Surrogate-model predictions

NiAl (110) (Pm-3m) with an Ir2P (110) (Fm-3m) overlayer by surrogate r2SCAN+rVV10 -> ideal work of separation 4.12 J m-2